FePoCl (space group Pnnm)
functional: ML-r²SCAN+rVV10
valence-band density-of-states effective mass: 3.2 m_e

monoclinic Ho6ZnO8(SO4)2 (space group C2, #5)
functional: ML-r²SCAN
valence-band density-of-states effective mass: 10 m_e

Fr2KSb (space group Cmcm)
functional: ML-r²SCAN+rVV10
valence-band density-of-states effective mass: 3.5 m_e

RbGeBr3 (space group P212121)
functional: ML-r²SCAN+rVV10
valence-band density-of-states effective mass: 3.2 m_e

monoclinic Ga13B13AuN27 (space group Cc, #9)
functional: ML-r²SCAN+rVV10
valence-band density-of-states effective mass: 4 m_e

tetragonal Cs2NbSF5 (space group I4mm, #107)
functional: ML-r²SCAN+rVV10
valence-band density-of-states effective mass: 17 m_e

Na3K3CaBr8 (space group R-3m)
functional: ML-r²SCAN+rVV10
valence-band density-of-states effective mass: 6 m_e

rhombohedral Hf2Ru3Sb2 (space group R3m, #160)
functional: ML-r²SCAN
valence-band density-of-states effective mass: 0.6 m_e

trigonal MgHf2O6 (space group P-31m, #162)
functional: ML-r²SCAN
valence-band density-of-states effective mass: 7 m_e

monoclinic LuTiO3Cl (space group C2/m, #12)
functional: ML-r²SCAN
valence-band density-of-states effective mass: 7 m_e

FrGd2Ag3Se5 (space group Cmcm)
functional: ML-r²SCAN+rVV10
valence-band density-of-states effective mass: 0.8 m_e

orthorhombic Ca4YMo3O12 (space group Immm, #71)
functional: ML-r²SCAN+U
valence-band density-of-states effective mass: 4 m_e

monoclinic TlF4 (space group C2/m, #12)
functional: ML-r²SCAN+rVV10
valence-band density-of-states effective mass: 16 m_e

trigonal LiGeSbSe3 (space group P3m1, #156)
functional: ML-r²SCAN+rVV10
valence-band density-of-states effective mass: 1.6 m_e

orthorhombic Na2LiTh2CuTe6 (space group Cmcm, #63)
functional: ML-r²SCAN+rVV10
valence-band density-of-states effective mass: 2.0 m_e

monoclinic Li3LuI6 (space group C2, #5)
functional: ML-r²SCAN+rVV10
valence-band density-of-states effective mass: 2.7 m_e

Al5GaS6 (space group P21/m)
functional: ML-r²SCAN
valence-band density-of-states effective mass: 2.1 m_e

monoclinic Tl2(OH)Cl (space group P21/m, #11)
functional: ML-r²SCAN+rVV10
valence-band density-of-states effective mass: 1.9 m_e

orthorhombic NaLaTe2 (space group Pmmn, #59)
functional: ML-r²SCAN+rVV10
valence-band density-of-states effective mass: 1.7 m_e

Rb5BrCl4 (space group I4/m)
functional: ML-r²SCAN+rVV10
valence-band density-of-states effective mass: 8 m_e

triclinic C9H11Br2NO2 (space group P-1, #2)
functional: ML-r²SCAN+rVV10
valence-band density-of-states effective mass: 8 m_e

monoclinic RbScGeTe3 (space group P21/m, #11)
functional: ML-r²SCAN+rVV10
valence-band density-of-states effective mass: 2.1 m_e

orthorhombic Bi3CoO7 (space group Ama2, #40)
functional: ML-r²SCAN+U
valence-band density-of-states effective mass: 5 m_e

monoclinic lanthanum nickel manganese oxide
functional: ML-r²SCAN+U
valence-band density-of-states effective mass: 1.4 m_e